Estimates from a network trained on simulations for real and hypothetical materials

ML-r2SCAN predicts that W3MnP4 (Pm, no. 6) has a transverse elastic wave velocity vt of 3.3 km s⁻¹.